C₂₀H₁₃NO₂ (space group P2₁, no. 4) | ML-r2SCAN shifted to the HSE06 gap | refractive index at 589 nm (along c) 2.0
KNa₂AcBr₆ (space group R3, no. 146) | ML-r2SCAN+rVV10 shifted to the HSE06 gap | refractive index at 589 nm (along c) 1.7
Na₂CaPaO₄ (space group I4̄m2, no. 119) | ML-r2SCAN shifted to the HSE06 gap | refractive index at 589 nm (along c) 1.9
CsHgAsS₃ (space group P2₁/c, no. 14) | ML-r2SCAN+rVV10 shifted to the HSE06 gap | refractive index at 589 nm (along c) 2.4
MgSiAsP (space group Cc) | ML-r2SCAN+rVV10 shifted to the HSE06 gap | refractive index at 589 nm (along c) 3.2
AcLa5Cu4O13 (space group P4mm) | ML-r2SCAN+U shifted to the HSE06 gap | refractive index at 589 nm (along c) 2.2
Y₂CrTeO₈ (space group Cmmm, no. 65) | ML-r2SCAN shifted to the HSE06 gap | refractive index at 589 nm (along c) 2.2
Rb₂Ni₃F₈ (space group C2/m, no. 12) | ML-r2SCAN+U shifted to the HSE06 gap | refractive index at 589 nm (along c) 1.5
ScGaSiO₅ (space group P4mm, no. 99) | ML-r2SCAN shifted to the HSE06 gap | refractive index at 589 nm (along c) 1.8
SrSn₃Te₄ (space group P4/mmm, no. 123) | ML-r2SCAN+rVV10 shifted to the HSE06 gap | refractive index at 589 nm (along c) 4.5
ZnSi2PN5 (space group P21) | ML-r2SCAN shifted to the HSE06 gap | refractive index at 589 nm (along c) 2.0
Ba₈Ti₆O₁₉(O₂) (space group P4₁22, no. 91) | ML-r2SCAN+U shifted to the HSE06 gap | refractive index at 589 nm (along c) 2.2